Estimates for ideal, clean interfaces

{"compound": "NbB (111) (Cmcm)/Sr3V2O8 (01-12) (R-3m)", "method": "surrogate r2SCAN+rVV10", "remark": "this method failed a lab check: work of separation", "work of interfacial separation [J m-2]": 1.36}
{"compound": "P42/nmc HfO2(001) on Ibam SiS2(010)", "method": "surrogate r2SCAN+rVV10", "work of interfacial separation [J m-2]": 0.21}
{"compound": "TmMg (100) (Pm-3m)/ThN (100) (Fm-3m)", "method": "surrogate r2SCAN+rVV10", "work of interfacial separation [J m-2]": 2.63}
{"compound": "Fm-3m ScAs(100) on Pnma CoB(110)", "method": "surrogate r2SCAN+rVV10", "work of interfacial separation [J m-2]": 2.58}
{"compound": "TbHg (100) (Pm-3m)/TiAl3 (101) (I4/mmm)", "method": "surrogate r2SCAN+rVV10", "work of interfacial separation [J m-2]": 2.76}
{"compound": "Ni3C (10-14) (R-3c)/YbHg (100) (Pm-3m)", "method": "surrogate r2SCAN+rVV10", "work of interfacial separation [J m-2]": 3.5}
{"compound": "Ga (001) (Cmce)/GeSb2Te4 (0001) (R-3m)", "method": "surrogate r2SCAN+rVV10", "remark": "this method failed a lab check: work of separation", "work of interfacial separation [J m-2]": 0.61}
{"compound": "Ga (010)/Si-terminated V3Si (111) interface", "method": "surrogate r2SCAN+rVV10", "remark": "this method has passed no lab check, and failed one on pairs that react", "work of separation (WoS) [J m-2]": 2.77}
{"compound": "AgCuS (001) (Cmcm)/AlP (111)B (F-43m)", "method": "surrogate r2SCAN+rVV10", "work of interfacial separation [J m-2]": 2.4}
{"compound": "LaMg (100) (Pm-3m)/Hf5Al3N (10-10) (P63/mcm)", "method": "surrogate r2SCAN+rVV10", "work of interfacial separation [J m-2]": 2.29}
{"compound": "LaZn (110) (Pm-3m)/TiN (100) (Fm-3m)", "method": "surrogate r2SCAN+rVV10", "work of interfacial separation [J m-2]": 1.49}
{"compound": "Fm-3m SrS(100) on Pnnm In4Se3(010)", "method": "surrogate r2SCAN+rVV10", "work of interfacial separation [J m-2]": 0.28}
{"compound": "Sb2Te (0001) (P-3m1)/Hf3Te2 (001) (I4/mmm)", "method": "surrogate r2SCAN+rVV10", "work of interfacial separation [J m-2]": 0.32}
{"compound": "Ba2ZrS4 (001) (I4/mmm)/AgSbF6 (100) (Ia-3)", "method": "surrogate r2SCAN+rVV10", "work of interfacial separation [J m-2]": 0.91}
{"compound": "TiSi2 (010) (Fddd)/TbAs (100) (Fm-3m)", "method": "surrogate r2SCAN+rVV10", "work of interfacial separation [J m-2]": 1.36}
{"compound": "TmIn3 (110) (Pm-3m)/SnF3 (100) (Fm-3m)", "method": "surrogate r2SCAN+rVV10", "remark": "this method failed a lab check: work of separation", "work of interfacial separation [J m-2]": 1.9}
{"compound": "P63/mmc WS2(0001) on R-3 Y6WO12(11-20)", "method": "surrogate r2SCAN+rVV10", "work of interfacial separation [J m-2]": 0.43}
{"compound": "VIr3 (111) (Pm-3m)/NbIr3 (100) (Pm-3m)", "method": "surrogate r2SCAN+rVV10", "work of interfacial separation [J m-2]": 5.75}
{"compound": "Nb3Ge (111) (Pm-3n)/CaAgP (0001) (P-62m)", "method": "surrogate r2SCAN+rVV10", "remark": "this method failed a lab check: work of separation", "work of interfacial separation [J m-2]": 1.53}
{"compound": "TiAl (110) (P4/mmm)/Pt (110) (Fm-3m)", "method": "surrogate r2SCAN+rVV10", "work of interfacial separation [J m-2]": 5.49}
{"compound": "La (001)/IrO2 (101) interface", "method": "surrogate r2SCAN+rVV10", "remark": "this method has passed no lab check, and failed one on pairs that react", "work of separation (WoS) [J m-2]": 4.96}
{"compound": "ScSi (010) (Cmcm)/ZrO2 (111) (Fm-3m)", "method": "surrogate r2SCAN+rVV10", "remark": "this method failed a lab check: work of separation", "work of interfacial separation [J m-2]": 1.16}
{"compound": "TmIn3 (100) (Pm-3m)/Fe (110) (Im-3m)", "method": "surrogate r2SCAN+rVV10", "work of interfacial separation [J m-2]": 2.53}
{"compound": "NbIr3 (100) (Pm-3m)/NbN (10-10) (P-6m2)", "method": "surrogate r2SCAN+rVV10", "work of interfacial separation [J m-2]": 3.66}
{"compound": "Ag (111) (Fm-3m)/WN (0001) (P-6m2)", "method": "surrogate r2SCAN+rVV10", "work of interfacial separation [J m-2]": 3.64}
{"compound": "YZn (100) (Pm-3m)/LaSn3 (110) (Pm-3m)", "method": "surrogate r2SCAN+rVV10", "work of interfacial separation [J m-2]": 2.42}
{"compound": "Sn (100)/corundum-structured Al2O3 (11−20) interface", "method": "surrogate r2SCAN+rVV10", "remark": "this method failed a lab check: a work of adhesion's change between two substrates", "work of separation (WoS) [J m-2]": 0.57}
{"compound": "YGe (111) (Cmcm)/CaF2 (111) (Fm-3m)", "method": "surrogate r2SCAN+rVV10", "remark": "this method failed a lab check: work of separation", "work of interfacial separation [J m-2]": 0.72}
{"compound": "Cu3Au (110) (Pm-3m)/LaPd3 (110) (Pm-3m)", "method": "surrogate r2SCAN+rVV10", "work of interfacial separation [J m-2]": 2.96}
{"compound": "NbPd3 (001) (I4/mmm)/ZrCoBi (100) (F-43m)", "method": "surrogate r2SCAN+rVV10", "remark": "this method failed a lab check: work of separation", "work of interfacial separation [J m-2]": 3.48}
{"compound": "P3121 BaZnO2(10-12) on F-43m CdS(110)", "method": "surrogate r2SCAN+rVV10", "work of interfacial separation [J m-2]": 1.18}
{"compound": "Pb (111)/MoSi-terminated Mo3Si (001) interface", "method": "surrogate r2SCAN+rVV10", "remark": "this method has passed no lab check, and failed one on pairs that react", "work of separation (WoS) [J m-2]": 1.8}